crystal; functional; remark; result
gallium-arsenic-tellurium glass (6 at.% Ga, 24 at.% As and 70 at.% Te); ML-r2SCAN+D3; a learned potential made the glass; predicted electronic band gap ignoring tail states 0.94 eV
germanium-arsenic-tellurium-sulfur glass (5 at.% Ge, 11 at.% As, 52 at.% Te and 32 at.% S); ML-hybrid DFT (HSE06); a learned potential made the glass; predicted electronic band gap ignoring tail states 1.54 eV
germanium-arsenic-tellurium-selenium glass (27 at.% Ge, 27 at.% As, 40 at.% Te and 6 at.% Se); ML-r2SCAN+D3; a learned potential made the glass; predicted electronic band gap ignoring tail states 1.06 eV
amorphous Ge19As4S42Sb35; ML-r2SCAN+D3; a learned potential made the glass; predicted electronic band gap ignoring tail states 1.42 eV
Si16.4Sc13.9La10.7O37.8N21.2 glass; ML-hybrid DFT (HSE06); a learned potential made the glass; predicted band gap including tail states 4.00 eV
gallium-tellurium-selenium-sulfur glass (13 at.% Ga, 38 at.% Te, 22 at.% Se and 27 at.% S); ML-r2SCAN+D3; a learned potential made the glass; predicted electronic band gap ignoring tail states 1.06 eV
aluminum-germanium-selenium-sulfur glass (8 at.% Al, 31 at.% Ge, 30 at.% Se and 31 at.% S); ML-hybrid DFT (HSE06); a learned potential made the glass; predicted electronic band gap ignoring tail states 2.49 eV
amorphous Ta52Si26Y22 oxynitride with 40% N; ML-DFT (r2SCAN); a learned potential made the glass; predicted band gap including tail states 2.66 eV
aluminum-gallium-sulfur glass (15 at.% Al, 13 at.% Ga and 72 at.% S); ML-hybrid DFT (HSE06); a learned potential made the glass; predicted electronic band gap ignoring tail states 2.68 eV
Y21.2Si13.8Al2.2O62.8 glass; ML-hybrid DFT (HSE06); a learned potential made the glass; predicted band gap including tail states 5.55 eV
amorphous Al77Si14Ti9 oxide; ML-DFT (r2SCAN); a learned potential made the glass; predicted band gap including tail states 3.20 eV
gallium-silicon-antimony-sulfur glass (12 at.% Ga, 12 at.% Si, 37 at.% Sb and 39 at.% S); ML-hybrid DFT (HSE06); a learned potential made the glass; predicted electronic band gap ignoring tail states 1.76 eV
Ti18.6Si9.6La3.1Sc3.1O65.6 glass; ML-hybrid DFT (HSE06); a learned potential made the glass; predicted band gap including tail states 4.35 eV
arsenic-selenium-sulfur glass (31 at.% As, 16 at.% Se and 53 at.% S); ML-hybrid DFT (HSE06); a learned potential made the glass; predicted electronic band gap ignoring tail states 2.59 eV
gallium-arsenic-selenium glass (16 at.% Ga, 12 at.% As and 72 at.% Se); ML-hybrid DFT (HSE06); a learned potential made the glass; predicted electronic band gap ignoring tail states 1.91 eV
germanium-tellurium-selenium glass (23 at.% Ge, 23 at.% Te and 54 at.% Se); ML-hybrid DFT (HSE06); a learned potential made the glass; predicted electronic band gap ignoring tail states 1.95 eV